{"formula": "YRa2O5 (yttrium radium oxide)", "sg": "#55", "xc": "ML-r2SCAN+U", "elastic constant (C33) [GPa]": 131}
{"formula": "Na4NpSe5 (sodium neptunium selenide)", "sg": "#87", "xc": "ML-r2SCAN", "elastic constant (C33) [GPa]": 78}
{"formula": "GaAl3N4 (gallium aluminum nitride)", "sg": "#127", "xc": "ML-r2SCAN", "elastic constant (C33) [GPa]": 380}
{"formula": "Zr2TiPdRh2Sc3", "sg": "Amm2", "xc": "ML-r2SCAN", "elastic constant (C33) [GPa]": 175}